formula, symmetry, system, theory, remark, result
film of hexagonal Ti2AlC(0001) on orthorhombic ZrSi2(010), -, -, ML-r²SCAN+rVV10, -, contact potential difference (CPD) -0.80 eV
SnCuLa, "P63/mmc, No. 194", -, ML-r²SCAN, -, lowest-energy plasmon 12.5 eV
RhNaSr2O6, "P21/c, No. 14", calculated at 300 K, ML-r²SCAN, -, lattice thermal diffusivity 0.91 mm²/s
C0.8H0.2 glass (mass density 3.036 g cm⁻³), -, -, ML-r²SCAN+rVV10, a learned potential made the glass, mean bond length 1.508 Å
Fe2AlInO6, "R3, No. 146", -, ML-r²SCAN+U, -, elastic stiffness C33 294 GPa
WFSe, "P3m1, No. 156", -, ML-r²SCAN+rVV10, -, shear-wave speed cs 1.78 km/s
Cu6In2CdZnSb2, "P3m1, No. 156", -, ML-r²SCAN, -, saturation magnetization 0.022 T
CrAcGe3, "P63/mmc, No. 194", -, ML-r²SCAN, -, F_vib(298 K) -32 meV per atom
Co6MoV, "Pmm2, No. 25", -, ML-r²SCAN, -, ρ_calc 9.2 g cm⁻³
RhSn3Ca6O12, "P-1, No. 2", -, ML-r²SCAN, -, predicted direct band gap 0.85 eV
YCe3Tl4S8, "R-3m, No. 166", "Ni incorporated on the Y sublattice (Ni_Y), at the defect's most favorable μ limit", ML-r²SCAN+rVV10 with HSE06 band edges, further charges may be stable, formation energy at the VBM for charge state -1 2.09 eV
Pd3PtSn4, Pm, -, ML-r²SCAN, -, lowest-energy plasmon 14.7 eV
BaSi2O2P2, "Pbcn, No. 60", P monovacancy (V_P), ML-HSE, further charges may be stable, (0/-1) level's depth below the conduction band minimum 0.59 eV
Si3SbBr, "P3m1, No. 156", Zr interstitial defect (Zr_i), "ML-r²SCAN+rVV10, against HSE06's band edges", -, depth of the deepest CTL from the closest band edge 0.57 eV
InScCs6As6S21, "P21/m, No. 11", -, ML-r²SCAN+rVV10 and r²SCAN, -, binding energy E_pol of a hole polaron 86 meV
In3CuSb2Se2, "P-4m2, No. 115", -, ML-r²SCAN, -, ρ_calc 5.63 g cm⁻³
AgBaPoF, "P4/nmm, No. 129", -, ML-r²SCAN+rVV10, -, V/N 25.8 Å³/atom
Cu2Mn3P6TeO24, R3, -, ML-r²SCAN with spin–orbit coupling, -, CB spin splitting 0.0 meV
CaBi2 contact to 6H-SiC(000-1), -, -, ML-r²SCAN with HSE06 band edges, this method failed a lab check, hole injection barrier 1.12 eV
Cr2CuO7, "C2/c, No. 15", -, ML-r²SCAN shifted to the HSE06 gap, -, direct-transition absorption onset at α = 10 × 10⁴ cm⁻¹ 3.54 eV
"junction between Zn0.4375Mg0.5625S0.6875Te0.3125 and Al0.0625Ga0.9375As, coherently strained to (001)-oriented GaAs", -, -, ML-HSE06 with spin–orbit coupling, -, predicted band gap of Al0.0625Ga0.9375As 1.38 eV
YSc2La, "P4/mmm, No. 123", -, ML-r²SCAN, -, percentage of solar radiation absorbed by an opaque slab 37.5 %
IrRh4Hf, "Cmmm, No. 65", -, ML-r²SCAN, -, absorption cross section per unit volume of a small sphere in water from 400 to 700 nm 11.5 μm²/μm³
ZnGeSbP, Cc, at 300 K, ML-r²SCAN+rVV10, -, lattice thermal conductivity κL 17.2 W/(m·K)